All values below are estimates from a machine-learned model of what the named method would give, not calculations or measurements. Some random noise has been added.

System: the Bi-Nb pair (Bi$_\text{Ge}$–Nb$_\text{i}$) in diamond-cubic Ge (#227); functional: ML-HSE06; association energy for neutral defects (energy released on pairing): 0.5 eV.
Note that the ML-HSE06 pair binding energy for neutral pair from neutral constituents (energy cost of separating the pair) for the (Zr_Ge + Cl_i) complex in α-germanium is about 2.22 eV.
[ML-HSE06] The binding energy (positive if they attract) (between neutral defects) for a nearest-neighbor Sn_Ge–Niᵢ pair in diamond-cubic germanium (Fd3̄m, cubic) is 0.08 eV.
We consider N on Si's site next to vanadium on Si's site in diamond cubic Si (Fd-3m), for which the ML-HSE06 E_bind (isolated defects minus complex) for neutral pair from neutral constituents is about 2.27 eV.
Note that the ML-HSE06 binding energy E_b for neutral defects (positive means attraction) for the (B_Si–Cl_Si) defect complex in diamond cubic silicon (#227) is 1.4 eV.
Here the binding energy E_b (positive means attraction) for neutral defects for Au on Ge's site next to interstitial Pd in zinc-blende SiGe (F-43m, an ordered alloy) is given by ML-HSE06 as 1.1 eV.
With exchange and correlation described by ML-HSE06, the binding energy (neutral pair from neutral constituents, isolated defects minus complex) for a Cr–Ta defect pair (Cr$_{Si}$–Ta$_{Si}$) in diamond cubic Si is 2.5 eV.
Within the ML-HSE06 approximation, the total binding energy for a vacancy with three C and one Ge on neighbouring lattice sites in silicon (remark: all defects neutral) takes the value about 1.7 eV.
Estimated stepwise interstitial binding energy for an interstitial scandium atom trapped by a monovacancy with one Sn substituted in its first shell in diamond cubic Si (remark: all defects neutral) (ML-HSE06): 3.13 eV.
This section concerns a complex of one vacancy and one Be and one Sb on adjoining lattice sites in Si, whose total binding energy (fully separated minus clustered, neutral charge states throughout) in ML-HSE06 is about 3.1 eV.
Estimated E_b (isolated defects minus complex) for neutral defects for an O-for-Ge substitution neighboring a Mn interstitial defect in zinc-blende Si0.5Ge0.5 (an ordered alloy) (ML-HSE06): 2.06 eV.
If ML-HSE06 is used for the Cr-Cu pair (Cr_{Ge}–Cu_{Ge}) in Ge, the resulting binding energy of the complex (neutral defects, energy cost of separating the pair) is 0.3 eV.
According to ML-HSE06, the complex binding energy (neutral defects, positive means attraction) for a defect pair of substitutional tungsten on the germanium site and a germanium vacancy in zinc-blende Si₀.₅Ge₀.₅ (ordered arrangement of the alloy atoms) equals 2.0 eV.
Entry for an Au–Ta defect pair (Au_Si–Ta_i) in zincblende Si0.5Ge0.5 (ordered alloy structure): ML-HSE06 binding energy (positive if they attract) (between neutral defects) = 1.6 eV.
Turning to the Cd-Cr pair (Cd<sub>Ge</sub>–Cr<sub>i</sub>) in zinc-blende GeSi (an ordered alloy), the ML-HSE06 binding energy (positive if they attract) (between neutral defects) amounts to about 2.0 eV.
Using ML-HSE06, we find that the total binding energy (fully separated minus clustered, neutral charge states throughout) for a vacancy whose nearest neighbours include two N and one Te in diamond cubic Si (Fd-3m) is 7.83 eV.
Estimated binding energy Eb (neutral defects, positive means attraction) for the Zr–W complex (Zr(Ge)–Wᵢ) in zinc-blende Si₀.₅Ge₀.₅ (alloy in an ordered configuration) (ML-HSE06): about 1.33 eV.
The ML-HSE06 value of the binding energy for neutral pair from neutral constituents (energy cost of separating the pair) for Ca on Si's site next to Te on Si's site in diamond cubic Si (Fd-3m) is 2.7 eV.
